Note: every value here is a machine-learned estimate of the named method's result; none was calculated or measured. Some random noise has been added.

The ML-predicted HSE06 prediction for the total binding energy (neutral cluster relative to all its separate neutral parts, positive if bound) of a vacancy decorated with two Mg and one C on adjacent substitutional sites in Si is 4.3 eV.
Result for a single Zr atom replacing Ge as a nearest neighbour of Cd on the Ge sublattice in SiGe (F-43m) (remark: all defects neutral), ML-predicted HSE06 level, binding energy: about 0.82 eV.
When the dopant-decorated vacancy Mg3ZnV in silicon (remark: all defects neutral) is treated with ML-predicted HSE06, the overall binding energy is 6.3 eV.
For a system consisting of the Mg-on-Si substitution at the boundary between SiGe(001) and a film of VP4 (relaxed from COD 1536132) (remark: an idealized interface), the ML-predicted r2SCAN interface segregation energy (lowest-energy interface site minus semiconductor bulk site) is about -1.8 eV.
The relaxed work of separation for a film of Nb(110) on Ta2B(101) (CuAl2 structure) with F at 0.33 monolayer coverage at the interface (remark: this method has passed no lab check, and failed one on pairs that react), according to ML-predicted r2SCAN+rVV10, is 2.6 J/m².
Within the ML-predicted HSE06 approximation, the interstitial trapping energy for a single W interstitial added to a vacancy decorated with four Al on adjacent substitutional sites in germanium (remark: all defects neutral) takes the value 2.59 eV.
If ML-predicted r2SCAN is used for TiN(001) deposited over 0.21 ML of P on Ta2C(01-11) (anti-CdI2 structure) (remark: not checked against measurements), the resulting work of separation (relaxed separated slabs minus the joined interface, per unit area, with the impurity on its preferred side) is 0.56 J/m².
For the association energy (energy released on pairing, with all species neutral) for the nearest-neighbour pair of a single Mn interstitial and substitutional Ag on the In site in bixbyite In2O3, the ML-predicted HSE06 value is 3.8 eV.
Method: ML-predicted r2SCAN; property: segregation energy per dopant atom; structure: substitutional N at an interface site in the Au/Si(110) stack (remark: an idealized interface); value: -2.25 eV.
Turning to monoclinic tungsten trioxide-type WO3(001) coated with Os(0001), with 1/3 ML of B at the boundary (remark: this method failed a lab check: a work of adhesion's change between two substrates), the ML-predicted r2SCAN+rVV10 work of adhesion (energy per area to part the interface into relaxed surfaces, leaving the impurity where the energy is lower) amounts to about 1.21 J/m².
Result for amorphous TaYO4 on Si(001) with the C_Si substitutional defect at the interface (remark: an idealized interface; a learned potential made the glass), ML-predicted r2SCAN level, dopant segregation energy: about -0.7 eV.
This section concerns the first-neighbour pair formed by an extra Ni atom between lattice sites and O at an interstitial site in polar orthorhombic HfO2, whose binding energy (drop in energy from two distant neutral defects to one neutral pair) in ML-predicted HSE06 is 1.95 eV.
Entry for Li occupying one Zn site in the first coordination shell of interstitial F in ZnSe: ML-predicted HSE06 defect-pair binding energy (all species neutral, positive for attraction) = about 1.10 eV.
For a system consisting of one Hf atom in an interstitial position attached to a vacancy with four Sb on neighbouring lattice sites in Si (Fd-3m), the ML-predicted HSE06 trapping energy (energy released when the neutral cluster binds one more neutral interstitial) is about 1.8 eV.
Method: ML-predicted r2SCAN; property: interfacial segregation energy; structure: an extra Na atom between lattice sites at the boundary between Si(001) and a film of HfGe (FeB type) (remark: an idealized interface); value: -2.1 eV.
Applied to the centre in anatase TiO2 resulting from the capture of the O_i defect by the V_Ti defect, ML-predicted HSE06 gives the binding energy (drop in energy from two distant neutral defects to one neutral pair) as about 1.5 eV.
In the ML-predicted r2SCAN+rVV10 description of an interface holding 0.10 ML of C between Cr(110) and NbN(001) (rock salt structure) (remark: this method has passed no lab check, and failed one on pairs that react), the film-substrate work of separation (including relaxation, with the impurity remaining on the surface where it is more stable) is about 2.7 J/m².
